According to ML-r2SCAN+rVV10, monoclinic CuY<sub>3</sub>Ge<sub>3</sub> [#12] has an E<sub>form</sub> of -0.88 eV/atom.

At the ML-r2SCAN level, CePt2Zn2 [I4/mmm] shows an unscreened plasma frequency of 4.26 eV.

According to ML-r2SCAN+rVV10, a film of tetragonal Nb<sub>5</sub>Si<sub>3</sub>(100) on orthorhombic NiSi(011) (remark: this method failed a lab check) has an ideal work of separation of 3.88 J/m².

At the ML-r2SCAN level, orthorhombic Pd<sub>3</sub>Se [#63] shows a direction-averaged coefficient of linear thermal expansion (CLTE) at 300 K of 13.3 ppm/°C.

According to ML-r2SCAN+rVV10, triclinic C<sub>17</sub>H<sub>17</sub>BrN<sub>2</sub> [#2] has an electron band mass of 6.2 mₑ.

According to ML-r2SCAN+rVV10, a film of body-centered tetragonal Pa(101) on MnTe<sub>2</sub>(001) [P2<sub>1</sub>/m] (remark: this method failed a lab check) has an ideal work of separation of 2.11 J/m².

At the ML-r2SCAN+rVV10 with HSE06 band edges level, monolayer MoSe2 on W(110) (remark: this method failed a lab check) shows an electron injection barrier of 0.80 eV.

At the ML-HSE06 + SOC level, the Al<sub>0.0625</sub>Ga<sub>0.9375</sub>As<sub>0.3125</sub>P<sub>0.6875</sub>–In<sub>0.25</sub>Al<sub>0.125</sub>Ga<sub>0.625</sub>P heterointerface, strained to GaAs (110) (remark: this method failed a lab check) shows a valence band offset of Al<sub>0.0625</sub>Ga<sub>0.9375</sub>As<sub>0.3125</sub>P<sub>0.6875</sub> with respect to In<sub>0.25</sub>Al<sub>0.125</sub>Ga<sub>0.625</sub>P of 0.23 eV.

According to ML-RPBE, a (11-28)-oriented hexagonal GaMo<sub>3</sub>C<sub>2</sub> surface [#194] has a hydrogen adsorption energy calculated with the RPBE functional of -0.35 eV.

At the ML-r2SCAN level, a (110)-oriented tetragonal Pd<sub>2</sub>CuCoLa surface [#119] shows a specific surface energy of 1.32 J/m².

At the ML-PBEsol level, trigonal CuPt<sub>2</sub>Pd<sub>2</sub> [#164] shows an E<sub>form</sub> of -0.05 eV/atom.

At the ML-r2SCAN with HSE06 band edges level, F replacing Se in monoclinic tungsten triselenide [#14] (remark: further charges may be stable) shows a (0/1+) charge transition level above the VBM of 0.44 eV.

According to ML-r2SCAN, ZrNi<sub>3</sub> deposited on Ga<sub>2</sub>AsSb(110) has an interfacial energy γ of 0.69 J/m².

According to ML-r2SCAN, the (100) surface of NaSbF4 [P21/m] has a specific surface energy of 0.19 J/m².

According to ML-r2SCAN, RbCa2As3O10 [P4/mmm] has a m<sub>h</sub> of 3.02 mₑ.

At the ML-r2SCAN level, rhombohedral InPt<sub>8</sub>Ti<sub>3</sub> [#160] shows a bulk elastic modulus of 217 GPa.

At the ML model of a dielectric-dependent hybrid + SOC level, the KTa<sub>0.75</sub>Nb<sub>0.25</sub>O<sub>3</sub>–BaSnO<sub>3</sub> heterointerface, strained to Ba<sub>0.5</sub>Sr<sub>0.5</sub>TiO<sub>3</sub> (001) (remark: this method failed a lab check) shows a valence band offset of KTa<sub>0.75</sub>Nb<sub>0.25</sub>O<sub>3</sub> with respect to BaSnO<sub>3</sub> of 0.35 eV.

At the ML-r2SCAN+rVV10 with HSE06 band edges level, P4/mmm MnAl(001) on P-3m1 BaMg2As2(0001) (remark: this method failed a lab check) shows an electron injection barrier of 0.25 eV.

At the ML-r2SCAN+U level, monoclinic Tl<sub>2</sub>C(NiO<sub>4</sub>)<sub>2</sub>·6H<sub>2</sub>O [#14] shows a predicted VBM–CBM gap of 1.65 eV.

According to ML-r2SCAN, a-Sr<sub>0.44</sub>Mg<sub>0.28</sub>Si<sub>0.28</sub>O<sub>x</sub> (remark: a learned potential made the glass) has a ΔE<sub>f</sub> of -3.10 eV/atom.

According to ML-r2SCAN, cubic PdCo<sub>6</sub>Sc<sub>12</sub> [#204] has a predicted VBM–CBM gap of 0.00 eV.

At the ML model of the study of a defect (r2SCAN, against HSE06's band edges) level, Li on Sr's site in SrSn2N2 [R-3m] (remark: further charges may be stable) shows a defect formation energy at mid-gap under the most favorable growth conditions of 0.70 eV.

At the ML-r2SCAN+rVV10 level, tetragonal CdCe<sub>2</sub>Sb<sub>4</sub> [#115] shows an E<sub>form</sub> of -0.85 eV/atom.

According to ML-r2SCAN+rVV10, a film of cubic CoAl<sub>2</sub>O<sub>4</sub>(100) on trigonal HfS<sub>2</sub>(0001) (remark: this method failed a lab check) has an ideal work of separation of 0.66 J/m².

At the ML-r2SCAN+rVV10 with HSE06 band edges level, hexagonal Nb<sub>3</sub>Te<sub>4</sub>(10-10) on trigonal ZrS<sub>2</sub>(0001) (remark: this method failed a lab check) shows an electron injection barrier of 0.30 eV.

According to an ML model of a dielectric-dependent hybrid + SOC, the Sr<sub>0.5</sub>Pb<sub>0.5</sub>Hf<sub>0.5</sub>Ge<sub>0.5</sub>O<sub>3</sub>–NaTa<sub>0.75</sub>Nb<sub>0.25</sub>O<sub>3</sub> heterointerface, strained to SrSnO<sub>3</sub> (001) (remark: this method failed a lab check) has a valence band offset of Sr<sub>0.5</sub>Pb<sub>0.5</sub>Hf<sub>0.5</sub>Ge<sub>0.5</sub>O<sub>3</sub> with respect to NaTa<sub>0.75</sub>Nb<sub>0.25</sub>O<sub>3</sub> of 0.66 eV.

At the ML-r2SCAN with hybrid band edges level, the Si<sub>0.7</sub>Sc<sub>0.3</sub>O<sub>1.59</sub>N<sub>0.18</sub>/Si insulator-semiconductor interface (remark: a learned potential made the glass; this method failed a lab check) shows an electron tunneling barrier of 2.24 eV.

At the ML-r2SCAN+rVV10 level, a-Hf<sub>0.61</sub>Ta<sub>0.21</sub>Al<sub>0.18</sub>O<sub>x</sub> (remark: a learned potential made the glass) shows a density (d) of 8.31 g/cc.

At the ML-r2SCAN+rVV10 level, a film of D0a Cu<sub>3</sub>Al(021) on tetragonal Pb<sub>2</sub>ZrTiO<sub>6</sub>(110) [perovskite (100)] (remark: this method failed a lab check) shows an ideal work of separation of 1.37 J/m².

According to ML-HSE06 + SOC, In0.1875Ga0.8125N/Mg0.3125Zn0.6875O on GaN(0001) (remark: this method failed a lab check) has a conduction band offset of Mg<sub>0.3125</sub>Zn<sub>0.6875</sub>O with respect to In<sub>0.1875</sub>Ga<sub>0.8125</sub>N of 0.60 eV.

At the ML-HSE06 level, Si on Zn's site in CaZn3Se2O2 [I-42d] (remark: further charges may be stable) shows a (0/1+) charge transition level above the VBM of 2.47 eV.

According to ML-r2SCAN, trigonal Al<sub>2</sub>Pd<sub>2</sub>MgLa [#164] has an unscreened plasma frequency of 4.81 eV.